Machine-learning estimates, not calculations

We ran ML-r²SCAN+rVV10 on Cr₅B₃(001)/A15 W(100) and found that its work of separation is 6.47 J/m².
We ran ML-r²SCAN+rVV10 on Pt(001)/BeO(112̄0) (wurtzite type) (remark: this method failed a lab check: a work of adhesion's change between two substrates) and found that its work of separation is 0.82 J/m².
When Li₂Se(110)/CuInSe₂(110) is calculated with ML-r²SCAN+rVV10, the work of separation is 0.99 J/m².
When CoPt(101)/Na(110) is calculated with ML-r²SCAN+rVV10, the work of separation is 1.75 J/m².